## Ti16Cu21Ni3Sb32 (P31m)
ML-r2SCAN meta-GGA results
resistivity times mean free path: 39.8 ×10⁻¹⁶ Ω m²

## Sr3NbO7 (strontium niobium oxide) (P4/mbm)
ML-r2SCAN meta-GGA results
resistivity times mean free path: 116 ×10⁻¹⁶ Ω m²

## HfTi5Mn4PdRh (R3m)
ML-r2SCAN meta-GGA results
resistivity times mean free path: 20.1 ×10⁻¹⁶ Ω m²

## SmPd4In intermetallic (F-43m)
ML-r2SCAN meta-GGA results
resistivity times mean free path: 18.2 ×10⁻¹⁶ Ω m²

## Ta3IrSc intermetallic (Cmcm)
ML-r2SCAN meta-GGA results
resistivity times mean free path: 14.9 ×10⁻¹⁶ Ω m²

## Nb2MoNi9 intermetallic (P4/mmm)
ML-r2SCAN meta-GGA results
resistivity times mean free path: 15.3 ×10⁻¹⁶ Ω m²

## ScRhLaO (scandium rhodium lanthanum oxide) (P4/nmm)
ML-r2SCAN meta-GGA results
resistivity times mean free path: 17.2 ×10⁻¹⁶ Ω m²

## Sc6C2Se3S (C2/m)
ML-r2SCAN meta-GGA results
resistivity times mean free path: 21.3 ×10⁻¹⁶ Ω m²

## CuNb2S4 (copper niobium sulfide) (Fd-3m)
ML-r2SCAN meta-GGA results
resistivity times mean free path: 22.8 ×10⁻¹⁶ Ω m²

## Mg3Rh4Ta intermetallic (P4/mmm)
ML-r2SCAN meta-GGA results
resistivity times mean free path: 20.2 ×10⁻¹⁶ Ω m²

## FeCo2Zn (P4/mmm)
ML-r2SCAN meta-GGA results
resistivity times mean free path: 12.1 ×10⁻¹⁶ Ω m²

## CaMgMnIn3GaIr (Cm)
ML-r2SCAN meta-GGA results
resistivity times mean free path: 25.7 ×10⁻¹⁶ Ω m²

## Ba2LuO4 (barium lutetium oxide) (I4/mmm)
ML-r2SCAN meta-GGA results
resistivity times mean free path: 36.2 ×10⁻¹⁶ Ω m²

## V3Te3S (P21/m)
ML-r2SCAN meta-GGA results
resistivity times mean free path: 88 ×10⁻¹⁶ Ω m²

## CuHfS3 (copper hafnium sulfide) (C2/m)
ML-r2SCAN meta-GGA results
resistivity times mean free path: 32.9 ×10⁻¹⁶ Ω m²

## LaYbIn2Au2 (F-43m)
ML-r2SCAN meta-GGA results
resistivity times mean free path: 19.0 ×10⁻¹⁶ Ω m²

## TmNiN2 (Amm2)
ML-r2SCAN meta-GGA results
resistivity times mean free path: 22.4 ×10⁻¹⁶ Ω m²

## ScNiCu4 (F-43m)
ML-r2SCAN meta-GGA results
resistivity times mean free path: 9.9 ×10⁻¹⁶ Ω m²

## BiTi8O7 (bismuth titanium oxide) (Cm)
ML-r2SCAN meta-GGA results
resistivity times mean free path: 31.4 ×10⁻¹⁶ Ω m²

## Sc3Ni2Mo7Ir intermetallic (Amm2)
ML-r2SCAN meta-GGA results
resistivity times mean free path: 15.8 ×10⁻¹⁶ Ω m²

## Ba2In6CuAg3 (C2/m)
ML-r2SCAN meta-GGA results
resistivity times mean free path: 20.3 ×10⁻¹⁶ Ω m²

## HfZrGeC (P-3m1)
ML-r2SCAN meta-GGA results
resistivity times mean free path: 15.6 ×10⁻¹⁶ Ω m²

## Ti2NbMg6 (C222)
ML-r2SCAN meta-GGA results
resistivity times mean free path: 25.2 ×10⁻¹⁶ Ω m²

## V6WO (Amm2)
ML-r2SCAN meta-GGA results
resistivity times mean free path: 10.5 ×10⁻¹⁶ Ω m²

## Ta2S8I (I422)
ML-r²SCAN+rVV10 results
resistivity times mean free path: 79 ×10⁻¹⁶ Ω m²

## ScZr2Ge2 (scandium zirconium germanide) (P4/mbm)
ML-r2SCAN meta-GGA results
resistivity times mean free path: 25.0 ×10⁻¹⁶ Ω m²

## ScPt7Bi2P2 (scandium platinum bismuth phosphide) (I4/mmm)
ML-r2SCAN meta-GGA results
resistivity times mean free path: 19.2 ×10⁻¹⁶ Ω m²

## In3Os16Ru8 (Pmm2)
ML-r2SCAN meta-GGA results
resistivity times mean free path: 13.3 ×10⁻¹⁶ Ω m²

## Ti5Fe7 intermetallic (P-3m1)
ML-r2SCAN meta-GGA results
resistivity times mean free path: 17.0 ×10⁻¹⁶ Ω m²

## IrC2 (iridium carbide) (C2/c)
ML-r2SCAN meta-GGA results
resistivity times mean free path: 12.5 ×10⁻¹⁶ Ω m²

## Pd3PtSb4 (palladium platinum antimonide) (Cm)
ML-r2SCAN meta-GGA results
resistivity times mean free path: 15.0 ×10⁻¹⁶ Ω m²

## Gd2CoSn4 intermetallic (Amm2)
ML-r2SCAN meta-GGA results
resistivity times mean free path: 27.0 ×10⁻¹⁶ Ω m²